Estimated by a model fitted to DFT

ML-HSE06 run on InGaZnO4 [P2/m], P in interstitial configuration with charge +1, ordered crystalline finished: long-range migration barrier = 1.23 eV
surrogate HSE06 run on Hf0.5Zr0.5O2 in hafnia's polar orthorhombic form, with Hf and Zr in alternate (001) planes, Sr on Zr's site next to Zn on Hf's site finished: binding energy of the -2 complex = 1.2 eV
surrogate HSE06 run on α-Al2O3, complex of sodium on the aluminum site and tin on the aluminum site (remark: shallow levels aren't counted) finished: +1/0 thermodynamic level (from VBM) = 0.87 eV
surrogate HSE06 run on rhombohedral LaAlO3 [R-3c], Ga on Al's site next to Ga on La's site finished: binding energy (positive if they attract) (Ga_Al(0) + Ga_La(-2) → Ga_Al–Ga_La(-2)) = 0.09 eV
ML-estimated r2SCAN run on quartz-type GeO2, substitutional Ga on the O sublattice diffusing with a O vacancy, q = +1 finished: rate-limiting migration barrier = 3.09 eV
surrogate HSE06 run on Si-I, 1NN complex of an interstitial Li atom with Se substituting for Si finished: binding energy (attraction positive) for Se_Si(0) + Li_i(+1) + e⁻ → Se_Si–Li_i(0) = 0.54 eV
estimated HSE06 run on wurtzite GaN, nearest-neighbor pair of a Be interstitial and a Be atom at an interstitial site (remark: shallow levels aren't counted) finished: thermodynamic charge transition level (+2/+1) from the valence band = 3.04 eV
estimated HSE06 run on 4H-SiC [P63mc], single P atom replacing Si and an interstitial Fe atom on neighbouring sites finished: binding energy when E_F lies at mid-gap = -0.47 eV
surrogate HSE06 run on anatase TiO2, interstitially diffusing Co in the +2 charge state finished: kinetic barrier to long-range diffusion = 0.76 eV
estimated HSE06 run on bixbyite In2O3 [Ia-3], one N atom in an interstitial position adjacent to a single Sn atom replacing In finished: binding energy (positive if they attract) (Sn_In(+1) + N_i(+2) → Sn_In–N_i(+3)) = -0.73 eV
estimated HSE06 run on wurtzite ZnO [P63mc], nearest-neighbour pair of S occupying one O site and one Be atom in place of a host Zn atom finished: complex binding energy, Be_Zn(+1) + S_O(+2) + h⁺ → Be_Zn–S_O(+4) = 0.86 eV
surrogate HSE06 run on tungstenite (WS2) [P63/mmc], single Se atom replacing S directly beside La substituting for W finished: pair binding energy for a Fermi level at the conduction band's bottom = -0.04 eV